{"formula": "Y2Co4Al3C3", "sg": "C2/c", "xc": "ML-r2SCAN", "unscreened plasma frequency [eV]": 1.85}